Estimates for ideal, clean interfaces

With ML-r2SCAN+rVV10, we obtain for a film of orthorhombic CsPbBr3 (010) on cubic CdS (100) a work of interfacial separation of 0.69 J/m^2.
Calculations on a film of Ag3Sn (100) on KNO3 (11-20) with ML-r2SCAN+rVV10 (remark: this method failed a lab check: work of separation) yield a work of interfacial separation of 0.39 J/m^2.